Sc14La7Te24 [R-3m] by ML-HSE06 hybrid DFT => predicted bandgap 0.00 eV
AcY7Ge3Ir [Cmcm], neutral Ac vacancy, Ac-rich by ML-r2SCAN meta-GGA => formation energy E_f 2.16 eV
Rb2TeCl6 (111) (Fm-3m)/Pt2Si (101) (I4/mmm) junction by ML-r2SCAN+rVV10 (remark: this method failed a lab check) => separation work 0.52 J m⁻²
Sc6ZnSe3S2 [C2/m], (111) facet by ML-r2SCAN meta-GGA => surface energy σ 0.82 J m⁻²
Sc7Rh [Im-3m] by ML-DFT (PBEsol) => ρ(300 K) 130 μΩ cm
Al3Ni2La3 [Cmcm], (010) facet by ML-RPBE => E_ads(H) from RPBE -0.53 eV
HfN (100) (Fm-3m)/ScAlN2 (110) (Pmc21) [wurtzite (10-10)] junction by ML-r2SCAN+rVV10 (remark: this method failed a lab check) => separation work 2.01 J m⁻²
C4H12N2S2Zn [C2/c], C on N's site by ML-HSE06 hybrid DFT (remark: further charges may be stable) => (1−/0) charge transition level above the VBM 3.39 eV